At the ML-DFT (r2SCAN) level, Cu1 Sc2 Si1 [P4/mmm] shows a cohesive energy E<sub>c</sub> of 4.69 eV per atom.
According to ML-r2SCAN+SOC, NaSrPS4 [P21/m] has a spin-splitting coefficient α for conduction electrons of 0.0000 eV Å.
According to ML-DFT (r2SCAN), Fe2 Pt1 Se9 [P2<sub>1</sub>] has a modulus of elasticity in tension of 68 GPa.
At the ML-DFT (r2SCAN) level, Ag1 P3 Si16 Sn12 [P1] shows an ω<sub>p</sub>,max of 1.23 eV.